Machine-learning estimates, not calculations

When 4H SiC(11-20) covered by LaGa2(0001) is calculated with estimated r2SCAN+rVV10 (remark: this method failed a lab check: work of separation), the work of separation is 2.77 J/m².